Estimates for ideal, clean interfaces

[surrogate r2SCAN+rVV10] TaN(10-10) [P-62m] on a Sr₃BiN(110) [Pm-3m] substrate (remark: this method failed a lab check: work of separation): work of separation = 2 J/m²
[surrogate r2SCAN+rVV10] P-3m1 Ni2In3(10-10) on P4/mbm Ta3B2(111): work of separation = 4.1 J/m²
[surrogate r2SCAN+rVV10] V₃Sb(100) [Pm-3n] on a LaInO₃(100) [Pnma] substrate (remark: this method failed a lab check: work of separation): work of separation = 2.4 J/m²
[surrogate r2SCAN+rVV10] Ir₃Si(101) [I4/mcm] on a NdGaO₃(110) [Pnma] substrate (remark: this method failed a lab check: work of separation): work of separation = 1.9 J/m²
[surrogate r2SCAN+rVV10] YCu₅(0001) [P6/mmm] on a Nb₂O₅(100) [C2/c] substrate (remark: this method failed a lab check: work of separation): work of separation = 1.6 J/m²
[surrogate r2SCAN+rVV10] MoSi-terminated Mo₃Si(001) with an Ag(001) overlayer (remark: this method has passed no lab check, and failed one on pairs that react): work of separation = 2.3 J/m²
[surrogate r2SCAN+rVV10] IrO₂(100) [P4₂/mnm] on a VP(10-10) [P6₃/mmc] substrate: work of separation = 3.4 J/m²
[surrogate r2SCAN+rVV10] I4/mcm Ni2B(211) on P-6m2 WC(10-11): work of separation = 4.8 J/m²
[surrogate r2SCAN+rVV10] YbHg(111) [Pm-3m] on a TbTe(100) [Fm-3m] substrate: work of separation = 1.2 J/m²
[surrogate r2SCAN+rVV10] W(111) [Im-3m] on a Zn(0001) [P6₃/mmc] substrate: work of separation = 3.4 J/m²
[surrogate r2SCAN+rVV10] HfB₂(10-11) [P6/mmm] on a FeAl₃Si₂(100) [Pbcn] substrate: work of separation = 2.8 J/m²
[surrogate r2SCAN+rVV10] Sc₂S₃(001) [Fddd] on a ScNiSb(110) [F-43m] substrate: work of separation = 1.2 J/m²
[surrogate r2SCAN+rVV10] ZrRu(100) [Pm-3m] on a PbTiO₃(110) [Pm-3m] substrate (remark: this method failed a lab check: work of separation): work of separation = 3.4 J/m²
[surrogate r2SCAN+rVV10] Pb(111) on Nb2C(01−12) (anti-CdI2 structure) (remark: this method has passed no lab check, and failed one on pairs that react): work of separation = 2.1 J/m²
[surrogate r2SCAN+rVV10] LaGaO₃(001) [Pnma] on a Sc₂Se₃(001) [Fddd] substrate: work of separation = 1.4 J/m²
[surrogate r2SCAN+rVV10] Co₂MnSn(111) [Fm-3m] on a Si₂N₂O(110) [Cmc2₁] substrate (remark: this method failed a lab check: work of separation): work of separation = 2.4 J/m²